Surrogate-model predictions for known or invented materials (not first-principles results):

At the ML-DD-RSH-CAM with spin-orbit coupling level, FrAu (#225) shows a predicted band gap of 3.43 eV.

At the ML-r2SCAN+rVV10 level, Rb₂P₃WO₉F₇ (#157) shows a predicted band gap of 2.74 eV.

At the ML-r2SCAN+U level, the (102) surface plane of Cu₇Co₁₇O₃₂ (#115) shows an ionization energy of 5.50 eV.

According to ML-r2SCAN+rVV10, dilute substitutional silver in C (#194) has a heat of solution from its element of 6.10 eV.

According to ML-r2SCAN+rVV10 with HSE06 band edges, the cubic MgAl₂O₄(100)/orthorhombic SiSe₂(010) heterointerface has a valence offset (film less substrate) of -2.31 eV.

At the ML-r2SCAN+rVV10 with HSE06 band edges level, L12 HfIr₃(111)/monoclinic ZnV₂O₆(10-1) (remark: this method failed a lab check) shows an electron barrier of 0.61 eV.

At the ML-PBEsol with spin–orbit coupling level, Zn₄Cu₃Ge₃ (#12) shows a phonon-limited resistivity at 300 K of 16.0 μΩ cm.

According to ML-r2SCAN meta-GGA, Mn6ZnNi10Pt15 (C2) has a predicted band gap of 0.00 eV.